Surrogate-model predictions

P42/mnm RuO2(110) on C2/m Ga4GeO8(001)
functional: surrogate r²SCAN+rVV10
remark: this method failed a lab check: work of separation
W_sep: 2.39 J m-2

film of tetragonal TiAl(110) on orthorhombic LaInO3(100)
functional: surrogate r²SCAN+rVV10
remark: this method failed a lab check: work of separation
W_sep: 2.31 J m-2

film of chalcopyrite CuInTe2(110) on cubic PbTe(110)
functional: surrogate r²SCAN+rVV10
W_sep: 0.71 J m-2

film of orthorhombic Pd3S(111) on CrB-type NiB(010)
functional: surrogate r²SCAN+rVV10
W_sep: 3.33 J m-2

film of post-perovskite CaPtO3(110) on tetragonal Cu2ZnGeS4(110)
functional: surrogate r²SCAN+rVV10
W_sep: 1.23 J m-2

Sb(0001) on top of Sc-terminated ScB2(11−21)
functional: surrogate r²SCAN+rVV10
remark: this method has passed no lab check, and failed one on pairs that react
W_sep: 1.36 J m-2

film of tetragonal WB(001) on hexagonal YB2(10-11)
functional: surrogate r²SCAN+rVV10
W_sep: 3.2 J m-2

film of orthorhombic NbB(010) on trigonal GeO2(10-11)
functional: surrogate r²SCAN+rVV10
remark: this method failed a lab check: work of separation
W_sep: 3.35 J m-2